| Formula | Space group | Functional | Result |
|---|---|---|---|
| Mn4AlGeC2 | P-6m2 | ML-DFT (r2SCAN) | Drude plasma frequency 2.69 eV |
| MgB16N16 | P3m1 | ML-HSE06, on the structure from r²SCAN | clamped-ion dielectric permittivity ε(∞) 4.55 |